These calculated values have been blurred a little, so none is exact

[approximate HSE06] ferroelectric orthorhombic HfO2, vacancy left by a missing O atom and Zr substituting for Hf side by side: E(+1/0) − E_VBM = 4.2 eV